Machine-learning estimates, not calculations

I4/mcm Ba3SiO5(110) grown on P3_121 GeO2(10-10) by ML-estimated r²SCAN+rVV10 => W_sep 3.32 J m⁻²
Pnma Ni2Si(001) grown on C2/c Pd5B2(201) by ML-estimated r²SCAN+rVV10 => W_sep 3.69 J m⁻²
P4/mmm FePt(001) on I4/mcm CuAl2(211) by ML-estimated r²SCAN+rVV10 => W_sep 4.53 J m⁻²
P-6m2 TaN(10-11) grown on Fd-3m Si(100) by ML-estimated r²SCAN+rVV10 (remark: this method failed a lab check: work of separation) => W_sep 3.21 J m⁻²
P6_3/mmc Co(0001) grown on Pm-3m LaPb3(100) by ML-estimated r²SCAN+rVV10 => W_sep 2.53 J m⁻²
Pm-3m ScPt(111) grown on Fm-3m Tl2PtCl6(111) by ML-estimated r²SCAN+rVV10 (remark: this method failed a lab check: work of separation) => W_sep 2.03 J m⁻²
R-3 Pd20Te7(01-12) grown on Pm-3m ScF3(110) by ML-estimated r²SCAN+rVV10 (remark: this method failed a lab check: work of separation) => W_sep 0.34 J m⁻²
F-43m AlAs(110) grown on Cmme Pb2OClF(010) by ML-estimated r²SCAN+rVV10 => W_sep 0.75 J m⁻²